Machine-learning estimates, not calculations

{"compound": "Pm-3n V3Sb(110) on P4/mmm Ba2Nb5O9(001)", "method": "estimated r2SCAN+rVV10", "work of separation [J/m^2]": 3.08}
{"compound": "Im-3m Fe(110) on Fddd Sc2S3(001)", "method": "estimated r2SCAN+rVV10", "remark": "this method failed a lab check: work of separation", "work of separation [J/m^2]": 1.57}
{"compound": "film of ZrSe₃ (001) [P2₁/m] on CuScO₂ (112̄0) [P6₃/mmc]", "method": "estimated r2SCAN+rVV10", "work of separation [J/m^2]": 0.48}
{"compound": "film of Tb (0001) [P6₃/mmc] on RbLaO₂ (0001) [R3̄m]", "method": "estimated r2SCAN+rVV10", "remark": "this method failed a lab check: work of separation", "work of separation [J/m^2]": 0.13}
{"compound": "film of Pd (100) [Fm3̄m] on FeCo (110) [Pm3̄m]", "method": "estimated r2SCAN+rVV10", "work of separation [J/m^2]": 4.19}
{"compound": "film of Ga₂O₃ (101̄1) [R3̄c] on Al₂O₃ (011̄2) [R3̄c]", "method": "estimated r2SCAN+rVV10", "work of separation [J/m^2]": 1.94}
{"compound": "film of Ti₂C (111) [Fd3̄m] on K₃Bi (101̄0) [P6₃/mmc]", "method": "estimated r2SCAN+rVV10", "remark": "this method failed a lab check: work of separation", "work of separation [J/m^2]": 1.05}
{"compound": "P-3m1 Li2CeP2(10-11) on P21/m V2O5(001)", "method": "estimated r2SCAN+rVV10", "work of separation [J/m^2]": 0.94}
{"compound": "P-3m1 Ta2C(01-11) on Imm2 Cu2GeTe3(010)", "method": "estimated r2SCAN+rVV10", "work of separation [J/m^2]": 1.88}
{"compound": "Rh(111) on Na2O(110) (antifluorite structure)", "method": "estimated r2SCAN+rVV10", "remark": "this method failed a lab check: a work of adhesion's change between two substrates", "work of separation [J/m^2]": 1.42}
{"compound": "RuO₂ (100) with a Zn (0001) overlayer", "method": "estimated r2SCAN+rVV10", "remark": "this method has passed no lab check, and failed one on pairs that react", "work of separation [J/m^2]": 1.63}
{"compound": "Fm-3m Rh(110) on Pnma CaSnO3(010)", "method": "estimated r2SCAN+rVV10", "remark": "this method failed a lab check: work of separation", "work of separation [J/m^2]": 2.21}
{"compound": "P63/mmc AuSn(10-10) on P63/mmc Mg(0001)", "method": "estimated r2SCAN+rVV10", "work of separation [J/m^2]": 1.4}
{"compound": "MoSi-terminated Mo₃Si (001) with a Pt (111) overlayer", "method": "estimated r2SCAN+rVV10", "remark": "this method has passed no lab check, and failed one on pairs that react", "work of separation [J/m^2]": 4.85}
{"compound": "film of TaAs (101) [I4₁md] on Hf₃Si₂ (111) [P4/mbm]", "method": "estimated r2SCAN+rVV10", "work of separation [J/m^2]": 3.77}
{"compound": "film of RbAu (110) [Pm3̄m] on KI (110) [Fm3̄m]", "method": "estimated r2SCAN+rVV10", "work of separation [J/m^2]": 0.34}
{"compound": "film of Ti₅Si₃ (101̄0) [P6₃/mcm] on SrO (100) [Fm3̄m]", "method": "estimated r2SCAN+rVV10", "remark": "this method failed a lab check: work of separation", "work of separation [J/m^2]": 1.65}
{"compound": "I-42d AgInS2(101) on P4mm BaTiO3(110)", "method": "estimated r2SCAN+rVV10", "work of separation [J/m^2]": 0.73}
{"compound": "film of Os (0001) [P6₃/mmc] on Gd₂BiO₂ (001) [I4/mmm]", "method": "estimated r2SCAN+rVV10", "work of separation [J/m^2]": 3.45}
{"compound": "P6/mmm ScB2(11-20) on I4/mmm Mn3Ga(001)", "method": "estimated r2SCAN+rVV10", "work of separation [J/m^2]": 3.5}
{"compound": "film of CuAl₂ (211) [I4/mcm] on CdCl₂ (0001) [R3̄m]", "method": "estimated r2SCAN+rVV10", "remark": "this method failed a lab check: work of separation", "work of separation [J/m^2]": 0.27}
{"compound": "film of Ba₃V₂O₈ (0001) [R3̄m] on SnO₂ (101) [P4₂/mnm]", "method": "estimated r2SCAN+rVV10", "work of separation [J/m^2]": 0.61}
{"compound": "film of Cu₃Sn (001) [Pmmn] on CuInS₂ (101) [I4̄2d]", "method": "estimated r2SCAN+rVV10", "remark": "this method failed a lab check: work of separation", "work of separation [J/m^2]": 0.86}
{"compound": "film of Zr (0001) [P6₃/mmc] on Sb (011̄5) [R3̄m]", "method": "estimated r2SCAN+rVV10", "work of separation [J/m^2]": 2.46}